Crystal	Symmetry	Theory	Lattice vibrational free energy at 298 K [meV per atom]
AgSc5Se8	F-43m	ML-r²SCAN+rVV10	-29